Estimated by a model fitted to DFT

We ran ML-predicted DFT-HSE06 on the rhenium-silicon pair (Re_B–Si_As) in cubic boron arsenide (space group No. 216) and found that its binding energy (positive if they attract) (Re_B(+1) + Si_As(-1) → Re_B–Si_As(0)) is 0.8 eV.
We ran ML-predicted DFT-HSE06 on Cd on Ga's site next to a vacancy of Ga in β-Ga2O3 (space group C2/m) and found that its binding energy (positive if they attract) (Fermi level at the host's own trapped hole's level) is 0.93 eV.
We ran ML-predicted DFT-HSE06 on the carbon-hydrogen pair (C_i–H_i) in CaF2 (calcium fluoride) (space group No. 225) (remark: shallow levels aren't counted) and found that its transition level above valence band (-1/-2) is 7.66 eV.
We ran ML-DFT-HSE06 on Te on Si's site next to Zn on C's site in 4H-SiC (space group P63mc) (remark: shallow levels aren't counted) and found that its transition level above valence band (+2/+1) is 0.37 eV.
We ran ML-predicted DFT-HSE06 on the carbon-potassium pair (C_Ga–K_i) in GaAs (gallium arsenide) and found that its binding energy (positive if they attract) (Fermi level at the valence band's top) is -0.14 eV.
We ran surrogate DFT-HSE06 on the zirconium-manganese pair (Zr_Zn–Mn_i) in zinc-blende ZnS and found that its binding energy (positive if they attract) (Zr_Zn(+2) + Mn_i(+2) → Zr_Zn–Mn_i(+4)) is -1.4 eV.
When Ag on Zn's site next to Cd on Zn's site in wurtzite ZnO (space group P63mc) is calculated with ML-estimated DFT-HSE06 (remark: shallow levels aren't counted), the transition level above valence band (+1/0) is 0.33 eV.
We ran estimated DFT-HSE06 on the strontium-tellurium pair (Sr_La–Te_O) in A-type lanthanum oxide and found that its binding energy (positive if they attract) (between neutral defects) is 1.74 eV.
We ran ML-predicted DFT-r2SCAN on V_Mo-mediated O_Mo diffusion in Mo (molybdenum) and found that its migration barrier is 1.3 eV.
When vanadium diffusing interstitially in β-silicon nitride (singly positive) is calculated with estimated DFT-HSE06, the migration barrier is 0.6 eV.
When the phosphorus-manganese pair (P_O–Mn_i) in cubic scandium oxide is calculated with ML-estimated DFT-HSE06, the binding energy (positive if they attract) (P_O(+2) + Mn_i(+2) → P_O–Mn_i(+4)) is 0.4 eV.
When a defect pair of copper substituting for tin and vanadium in an interstitial position in tetragonal rutile tin dioxide is calculated with surrogate DFT-HSE06, the binding energy (positive if they attract) (Fermi level at mid-gap) is 3.98 eV.